Predictions of a model fitted to DFT for materials that may not exist

We ran ML-HSE06 on HoBi$_2$O$_4$Cl in P4/mmm, no. 123 and found that its high-frequency dielectric constant is 4.9.